Estimates from a network trained on simulations for materials that may not exist (not first-principles results):

Q: What does ML-r2SCAN+rVV10 give for amorphous silicon tantalum calcium oxynitride (Si0.56Ta0.35Ca0.09O1.365N0.48) (remark: a learned potential made the glass)?
A: The dens. is 4.87 g/cm³.

Q: What does ML-r2SCAN+rVV10 give for amorphous Al81Si9Ta10 oxide (remark: a learned potential made the glass)?
A: The dens. is 3.83 g/cm³.

Q: What does ML-DFT (r2SCAN) give for amorphous Mo0.48B0.35Fe0.17 (remark: a learned potential made the glass)?
A: The dens. is 8.46 g/cm³.

Q: What does ML-r2SCAN+rVV10 give for amorphous Si38B36Zr26 oxide (remark: a learned potential made the glass)?
A: The dens. is 2.96 g/cm³.

Q: What does ML-r2SCAN+rVV10 give for amorphous B59Zr41 oxynitride with 24% N (remark: a learned potential made the glass)?
A: The dens. is 3.81 g/cm³.

Q: What does ML-r2SCAN+rVV10 give for amorphous silicon aluminum oxynitride (Si0.67Al0.33O0.393N0.962) (remark: a learned potential made the glass)?
A: The dens. is 2.99 g/cm³.

Task: estimate the ML-r2SCAN+rVV10 result for amorphous Al0.48Si0.29Nb0.23O1.88 (remark: a learned potential made the glass).
Answer: dens. 3.22 g/cm³

Task: estimate the ML-r2SCAN+rVV10 result for amorphous Si49In28Hf23 oxide (remark: a learned potential made the glass).
Answer: dens. 5.10 g/cm³